Surrogate-model predictions

| Formula | Space group | System | Method | Result |
|---|---|---|---|---|
| silicon carbide | F-43m | P_i migration, 3C, charge state +1 | surrogate DFT-r2SCAN | migration barrier 1.94 eV |
| rutile germanium dioxide | P4_2/mnm | carbon-strontium pair (C_O–Sr_Ge) | ML-DFT-HSE06 | Eb for C_O•• + Sr_Ge′′ -> (C_O–Sr_Ge)× (energy cost of separating the pair) 2.9 eV |
| β-Si3N4 | P63/m | Nb on Si's site next to interstitial Li | ML-estimated DFT-HSE06 | Eb for Nb_Si× + Li_i• -> (Nb_Si–Li_i)• (energy cost of separating the pair) 0.38 eV |
| cubic boron arsenide | F-43m | chlorine-tungsten pair (Cl_As–W_B) | estimated DFT-HSE06 | Eb for Cl_As• + W_B•• -> (Cl_As–W_B)••• (energy cost of separating the pair) 0.13 eV |